A fitted model's guesses (not first-principles results)

| Crystal | Symmetry | System | Method | Result |
|---|---|---|---|---|
| TaScCaSrO₆ | I4/m | - | ML-DFT (r2SCAN) | r2SCAN-BTE orientationally averaged lattice thermal conductivity at 300 K in the isotopically pure limit 2.4 W/(m K) |
| sodium lithium thallium fluoride Na₃Li₃Tl₂F₁₂ | Ia3̄d | T = 300 K | ML-DFT (r2SCAN) | k_L (no isotope scattering) 1.0 W/(m K) |
| copper iron vanadium oxide CuFeV₂O₇ | C2 | T = 300 K | ML-r²SCAN+U | k_L (no isotope scattering) 1.6 W/(m K) |
| strontium zirconium titanium oxide Sr₃ZrTi₂O₉ | P3̄m1 | T = 300 K | ML-DFT (r2SCAN) | k_L (no isotope scattering) 4 W/(m K) |
| Al₆Ti₂Rb₄Ge₃Se₉ | P1̄ | - | ML-r²SCAN+rVV10 | r2SCAN-BTE orientationally averaged lattice thermal conductivity at 300 K in the isotopically pure limit 1.2 W/(m K) |
| Pb8Cr7SiO32 | P1 | at 300 K | ML-r²SCAN+U | k_L (no isotope scattering) 0.7 W/(m K) |
| GdCrO₅H | P2₁/c | T = 300 K | ML-DFT (r2SCAN) | k_L (no isotope scattering) 2.4 W/(m K) |
| Dy₂OS₂ | Pnma | - | ML-DFT (r2SCAN) | r2SCAN-BTE orientationally averaged lattice thermal conductivity at 300 K in the isotopically pure limit 4 W/(m K) |
| barium lanthanum cadmium sulfide BaLa₂CdS₅ | P1̄ | - | ML-DFT (r2SCAN) | r2SCAN-BTE orientationally averaged lattice thermal conductivity at 300 K in the isotopically pure limit 1.1 W/(m K) |
| Co₃Zr₂YSb₂Te | P3m1 | temperature: 300 | ML-r²SCAN+rVV10 | r2SCAN-BTE orientationally averaged lattice thermal conductivity at 300 K in the isotopically pure limit 10 W/(m K) |
| RhKGeO₄ | Pmmn | - | ML-DFT (r2SCAN) | r2SCAN-BTE orientationally averaged lattice thermal conductivity at 300 K in the isotopically pure limit 9 W/(m K) |
| Zn2MgSiS4 | Pmn21 | - | ML-DFT (r2SCAN) | r2SCAN-BTE orientationally averaged lattice thermal conductivity at 300 K in the isotopically pure limit 9 W/(m K) |